Estimates, from a fitted model

Columns: ML-estimated band-gap energy [eV]; ML-estimated atomic volume [Å³]; ML-estimated thermal conductivity [W/mK]; ML-estimated incompressibility [GPa]
Li0.5Si0.08Ge0.92Pb1.75S4 | 2.07, 24, 0.65, 33.9
monoclinic Bi2ILuS4 [C2/m] | 1.33, 26, 0.61, 41.8
BaAl2GeSe6 [R3] | 2.50, 27, 0.69, 35.0
Zn0.7Cd0.3O | 2.67, 13.0, 12, 129
Zr2N2O | 2.89, 12.3, 9, 209
CrI2O6 | 2.33, 14.5, 2.4, 40.7
TiS0.87Se1.13 | 0.32, 21, 3.7, 41.0
Pb0.4Sn0.6Se | 0.20, 28, 1.0, 51
Cd0.98Mn0.02Cl2 | 5.73, 25, 1.8, 25.1
Ga0.34Hg0.66As0.45S0.55 | 1.25, 24, 0.77, 45.0
Pd0.25Mo0.75N2O6 | 2.51, 13.9, 2.0, 16.8
Sr3ZnPdO6 | 2.36, 13.5, 1.6, 127
ordered Cs0.75Li2.25PS4 | 3.70, 23, 1.4, 26.5
Cs0.25K0.75ErZnSe3 | 2.50, 28, 1.1, 29.5
RbCu1.5Ag1.5S2 | 1.20, 21, 0.43, 40.7
Lu0.9Dy0.1CrO3 | 3.12, 10.8, 3.5, 209
Bi1.6Sb0.4YO4Cl | 2.23, 16.4, 1.5, 76
Y7.65Tm1.35S6O7.5 | 3.60, 17.4, 3.8, 112
Ta2Se0.1O4.9 | 3.78, 12.9, 3.3, 177
Rb2Co3Te4 | 0.77, 29, 1.5, 23.3
CoFe0.4Cr1.6O4 | 2.17, 10.3, 6.8, 189
NbO5Sb3 | 2.01, 15.8, 2.2, 58
ordered AlSi0.5Ge0.5S3 | 2.98, 21, 1.8, 34.1
CuNNbO2 | 1.60, 12.3, 3.2, 122
Nd2CoRuO6 | 0.50, 12.0, 2.6, 162
Cs2Sn3HgO8 | 2.93, 17.4, 1.9, 76
C2NiRb2 | 2.10, 25, 2.2, 31.0
Sn0.28Te0.18Pb0.72Se0.82 | 0.11, 29, 0.9, 48.3
CsY0.97Lu0.03CdSe3 | 2.52, 31, 0.8, 25.2
K2CuCl4 | 1.91, 27, 1.2, 18.2
GdHoV2O8 [I41/amd] | 3.66, 13.5, 6.9, 128
Zn0.6Mn0.4Ga2Se4 | 2.42, 24, 2.1, 47.2